TlCO3(010) slab [Pnma]
functional: ML-DFT-r2SCAN
ionization potential: 6.30 eV

CaYAu3 [Cmcm]
functional: ML-DFT-r2SCAN
predicted band gap: 0.00 eV

junction between InGaSb (25% In) and InAlSb (6.25% In), strained to AlP0.0625Sb0.9375 (001)
functional: ML-HSE06 + SOC
remark: this method failed a lab check
electron barrier from the first layer into the second: 0.58 eV

In2CrO6 [P321]
functional: ML-r²SCANh
predicted band gap: 1.88 eV